I in Ru at 750 K was studied in ML-r²SCAN, where its grain boundary segregation free energy equals -1.42 eV.
Within ML-r²SCAN, a solid solution of indium in tantalum at a temperature of 550 K is found to have a grain boundary segregation free energy of -0.36 eV.
a solid solution of rhenium in copper at a temperature of 450 K was studied in ML-r²SCAN, where its grain boundary segregation free energy equals -0.27 eV.
Ca in Ta at 550 K was studied in ML-r²SCAN, where its grain boundary segregation free energy equals -1.18 eV.
Within ML-r²SCAN, a solid solution of gold in iridium at a temperature of 600 K is found to have a grain boundary segregation free energy of -0.70 eV.
a solid solution of sulfur in iridium at a temperature of 450 K was studied in ML-r²SCAN, where its grain boundary segregation free energy equals -1.92 eV.
Within ML-r²SCAN, a solid solution of phosphorus in nickel at a temperature of 750 K is found to have a grain boundary segregation free energy of -1.02 eV.
Ge in an hcp Co matrix (T = 500 K) was studied in ML-r²SCAN, where its grain boundary segregation free energy equals -0.29 eV.
a solid solution of tantalum in tungsten at a temperature of 400 K was studied in ML-r²SCAN, where its grain boundary segregation free energy equals -0.27 eV.
Within ML-r²SCAN, B in Al at 650 K is found to have a grain boundary segregation free energy of -0.80 eV.
a solid solution of scandium in gold at a temperature of 550 K was studied in ML-r²SCAN, where its grain boundary segregation free energy equals -0.16 eV.
Within ML-r²SCAN, a solid solution of magnesium in aluminum at a temperature of 450 K is found to have a grain boundary segregation free energy of -0.34 eV.
V in Al at 900 K was studied in ML-r²SCAN, where its grain boundary segregation free energy equals -0.21 eV.
Within ML-r²SCAN, a solid solution of bromine in palladium at a temperature of 700 K is found to have a grain boundary segregation free energy of -0.74 eV.
Within ML-r²SCAN, a solid solution of hydrogen in palladium at a temperature of 750 K is found to have a grain boundary segregation free energy of -0.11 eV.
a solid solution of molybdenum in rhodium at a temperature of 650 K was studied in ML-r²SCAN, where its grain boundary segregation free energy equals -0.16 eV.